# Values estimated by a neural network for possibly hypothetical materials (not calculations)

We ran ML-HSE06 + SOC on AlN/In0.375Al0.1875Ga0.4375N on ZnO(0001) (remark: this method failed a lab check) and found that its valence-band edge of the first layer above that of the second layer is -0.60 eV.

We ran ML-HSE06 + SOC on the junction between In0.1875Ga0.8125As0.3125Sb0.6875 and In0.1875Al0.0625Ga0.75Sb, coherently strained to (110)-oriented InAs0.8125P0.1875 (remark: this method failed a lab check) and found that its valence-band edge of the first layer above that of the second layer is -0.24 eV.

We ran ML-HSE06 + SOC on the junction between InSb and In0.5625Al0.3125Ga0.125Sb, coherently strained to (001)-oriented In0.25Al0.75Sb (remark: this method failed a lab check) and found that its valence-band edge of the first layer above that of the second layer is 0.27 eV.

When the junction between In0.25Ga0.75As0.3125Sb0.6875 and Al0.9375In0.0625As, coherently strained to (001)-oriented Ga0.875Al0.125P is calculated with ML-HSE06 + SOC (remark: this method failed a lab check), the valence-band edge of the first layer above that of the second layer is 1.54 eV.

We ran ML-HSE06 + SOC on the junction between Ga0.8125Al0.1875As and ZnTe0.1875Se0.8125, coherently strained to (001)-oriented GaAs (remark: this method failed a lab check) and found that its valence-band edge of the first layer above that of the second layer is 0.46 eV.

When the junction between Zn0.8125Mg0.1875O and Mg0.0625Cd0.1875Zn0.75O, coherently strained to (0001)-oriented GaN is calculated with ML-HSE06 + SOC (remark: this method failed a lab check), the valence-band edge of the first layer above that of the second layer is -0.16 eV.

We ran ML-HSE06 + SOC on the junction between Mg0.9375Cd0.0625S and Ge0.96875Si0.03125, coherently strained to (001)-oriented GaAs (remark: this method failed a lab check) and found that its valence-band edge of the first layer above that of the second layer is -2.49 eV.

When GaAs0.75Sb0.25/Zn0.9375Cd0.0625Se on GaAs(001) is calculated with ML-HSE06 + SOC (remark: this method failed a lab check), the valence-band edge of the first layer above that of the second layer is 1.28 eV.

We ran ML-HSE06 + SOC on the junction between MgSe0.375S0.625 and AlSb, coherently strained to (001)-oriented AlP (remark: this method failed a lab check) and found that its valence-band edge of the first layer above that of the second layer is -2.49 eV.

We ran ML-HSE06 + SOC on the junction between Al0.875Ga0.125As0.625P0.375 and GaAs0.1875P0.4375Sb0.375, coherently strained to (001)-oriented GaAs (remark: this method failed a lab check) and found that its valence-band edge of the first layer above that of the second layer is -0.98 eV.

When the junction between Ga0.875In0.125N and AlN, coherently strained to (0001)-oriented GaN is calculated with ML-HSE06 + SOC (remark: this method failed a lab check), the valence-band edge of the first layer above that of the second layer is 0.68 eV.

When Cd0.25Mg0.75S/InP on GaAs(001) is calculated with ML-HSE06 + SOC (remark: this method failed a lab check), the valence-band edge of the first layer above that of the second layer is -1.82 eV.

When Cd0.25Zn0.75O/Mg0.375Zn0.625O on Al0.5Ga0.5N(0001) is calculated with ML-HSE06 + SOC (remark: this method failed a lab check), the valence-band edge of the first layer above that of the second layer is 0.44 eV.

When GaAs0.5P0.4375Sb0.0625/AlAs0.5P0.5 on GaAs(110) is calculated with ML-HSE06 + SOC (remark: this method failed a lab check), the valence-band edge of the first layer above that of the second layer is 0.70 eV.

When the junction between Ga0.4375Al0.5625Sb and In0.0625Al0.875Ga0.0625Sb, coherently strained to (001)-oriented Al0.75Ga0.25Sb is calculated with ML-HSE06 + SOC (remark: this method failed a lab check), the valence-band edge of the first layer above that of the second layer is 0.13 eV.

We ran ML-HSE06 + SOC on the junction between GaSb0.5625As0.4375 and Mg0.875Cd0.125Se, coherently strained to (001)-oriented InP (remark: this method failed a lab check) and found that its valence-band edge of the first layer above that of the second layer is 2.11 eV.